Estimates for ideal, clean interfaces

formula	theory	remark	work of separation [J m⁻²]
TiAl3 (112) grown on trigonal La2O3 (01-11)	ML-r2SCAN+rVV10	this method failed a lab check: work of separation	1.22
Fm-3m TiN(100) on P21/c Co2Al9(001)	ML-r2SCAN+rVV10	-	2.58